Estimated by a model fitted to DFT

With estimated HSE06, we obtain for the +6 state of interstitially diffusing W in SnO (tetragonal) a migration barrier of 1.65 eV.
Calculations on interstitial tantalum diffusion in SiC [F-43m] (3C, charge +2) with ML-r2SCAN yield a migration enthalpy of 1.9 eV.
Calculations on interstitial boron diffusion in Si3N4 [P63/m] (β-phase, charge 0) with surrogate HSE06 yield a kinetic barrier to long-range diffusion of 1.08 eV.
Calculations on interstitial tantalum diffusion in LaAlO3 [R-3c] (rhombohedral, charge +3) with estimated r2SCAN yield a migration enthalpy of 1.91 eV.
Calculations on tantalum migration by the interstitial mechanism in SrTiO3 [I4/mcm] (tetragonal, charge +2) with surrogate HSE06 yield a migration barrier of 2.16 eV.
With surrogate r2SCAN, we obtain for the +1 state of mobile interstitial Bi in Al2O3 (corundum) an energy barrier for diffusion (excluding formation) of 1.96 eV.
With ML-estimated r2SCAN meta-GGA, we obtain for vanadium migration by the interstitial mechanism in HfO2 [Pca21] (polar orthorhombic, charge +1) a migration barrier of 2.4 eV.
Calculations on Mg atom at an interstitial site in charge state 0 in Si [Fd-3m] (diamond-cubic) with surrogate r2SCAN yield a rate-limiting migration barrier of 1.33 eV.
With ML-HSE06, we obtain for Ge migration by the interstitial mechanism in Y2O3 [Ia-3] (bixbyite, charge +2) a migration enthalpy of 1.51 eV.
Calculations on substitutional S on the Ti sublattice diffusing with a Ti vacancy in Ti [P63/mmc] (hcp) with ML-estimated r2SCAN yield an activation energy for migration of 1.02 eV.
With estimated r2SCAN, we obtain for Re on Ti moving with a neighbouring V_Ti with charge -1 in rutile TiO2 a rate-limiting migration barrier of 2.44 eV.
With ML-r2SCAN, we obtain for interstitially diffusing Pt with charge +2 in C [Fd-3m] (diamond-cubic) an energy barrier for diffusion (excluding formation) of 4.15 eV.